Wherever a method is named below, the value is a machine-learned estimate of what it would give, not a calculation or measurement. Some random noise has been added.

The short answer is that the surrogate r²SCAN relaxed work of separation (cost per unit area of detaching the film, with the impurity on the more favourable face) for the Sn(100)-on-WSi₂(001) interface carrying 3.9 atoms of hydrogen per square nanometre (remark: not checked against measurements) is 1.13 J m-2.
With exchange and correlation described by surrogate r²SCAN, the work of separation (relaxed, with the impurity staying on whichever surface gives the lower energy) for the Ir(111)/KCl(001) interface after the addition of 0.33 ML of carbon (remark: not checked against measurements) is 0.1 J m-2.
Q: What is the surrogate r²SCAN work of adhesion (energy per area to part the interface into relaxed surfaces, leaving the impurity where the energy is lower) for Ni(111) on corundum-structured Ga₂O₃(0001) with 1/2 ML of fluorine where the two meet (remark: not checked against measurements)? A: 0.3 J m-2.
The surrogate r²SCAN+rVV10 work of separation for W(110)/Hf-terminated SrHfO₃(101) with 7.5e14 atoms/cm² of hydrogen between film and substrate (remark: this method failed a lab check: a work of adhesion's change between two substrates) is 1.39 J m-2.
According to surrogate r²SCAN+rVV10, the work of separation for the Mo(110)/Ti-terminated PbTiO₃(100) stack with 4.6 atoms of carbon per square nanometre between the layers (remark: this method failed a lab check: a work of adhesion's change between two substrates) equals 1.32 J m-2.
At the surrogate r²SCAN+rVV10 level, the relaxed film-substrate work of separation for Au(111) on RuO₂(110) with oxygen at 1/3 monolayer coverage trapped beneath the film (remark: this method has passed no lab check, and failed one on pairs that react) is 1.3 J m-2.
For the TiN(001)-on-TiSi(210) interface carrying a sheet density of 7.2e14 sulfur atoms per cm² (remark: this method has passed no lab check, and failed one on pairs that react), the interfacial work of separation (both surfaces relaxed, impurity retained by the one that binds it more strongly) expected from surrogate r²SCAN+rVV10 is about 1.06 J m-2.
Within the surrogate r²SCAN+rVV10 approximation, the relaxed separation work for Ga(010) bonded to corundum-structured Al₂O₃(01-12) with 5.1e14 atoms/cm² of oxygen in between (remark: this method failed a lab check: a work of adhesion's change between two substrates) takes the value 1.7 J m-2.
The surrogate r²SCAN+rVV10 result for the relaxed work of separation (cost per unit area of detaching the film, with the impurity on the more favourable face) of the Re(0001)/WO₃(010) interface after the addition of an amount of oxygen equivalent to 0.53 ML (remark: this method failed a lab check: a work of adhesion's change between two substrates) is 0.7 J m-2.
Property: relaxed work of separation; system: Mo(110) deposited over 1.4e15 atoms/cm² of chlorine on NaCl(110) (remark: this method failed a lab check: a work of adhesion's change between two substrates); surrogate r²SCAN+rVV10 value: 0.4 J m-2.
With the surrogate r²SCAN+rVV10 functional, the relaxed separation energy per unit area for an overlayer of V(110) on LaAlO₃(11-20) with 9.9e14 fluorine atoms per square centimetre at the buried interface (remark: this method failed a lab check: a work of adhesion's change between two substrates) works out to 1.7 J m-2.
The table lists the surrogate r²SCAN work of separation (relaxed separated slabs minus the joined interface, per unit area, with the impurity on its preferred side) for B-terminated TiB₂(0001) coated with Ag(111), with 1.1e15 hydrogen atoms per square centimetre at the boundary (remark: not checked against measurements) as 0.5 J m-2.
The surrogate r²SCAN result for the relaxed separation work (lower of the values for leaving the impurity on the film or on the substrate) of the W(110)-on-ThO₂(111) interface carrying an amount of oxygen equivalent to 0.40 ML (remark: not checked against measurements) is 1.0 J m-2.
For Pt₃Sn(111) in contact with V-terminated VB₂(0001) across an interface containing a sheet density of 3.0e14 aluminum atoms per cm² (remark: this method has passed no lab check, and failed one on pairs that react), we find the surrogate r²SCAN+rVV10 work of separation after relaxation to be 4.4 J m-2.
The relaxed work of separation that surrogate r²SCAN+rVV10 assigns to NiAl(110) on N-terminated Ta₂N(-12-11) with 3.9e14 chlorine atoms per square centimetre trapped beneath the film (remark: this method has passed no lab check, and failed one on pairs that react) is about 0.2 J m-2.
